Machine-learning estimates, not calculations

4H-SiC, nearest-neighbor pair of a F_i interstitial and a Te atom occupying a C site; ML-estimated HSE06; charge-conserving binding energy for Te_C(0) + F_i(-1) → Te_C–F_i(-1): 0.61 eV